Estimates, from a fitted model

compound | ML-estimated Debye characteristic temperature [K]
Cs2Ni3P3, 222
BaGaPt, 163
Zn3Tm2Si3Sb8, 239
Sr2Li2Sn2TeO10, 432
ZrSbRu, 277
LuAl1.95Ga0.05Pd5, 311
Mn0.6Ni0.4, 399
YbPb2Zn17.5Cd2.5, 238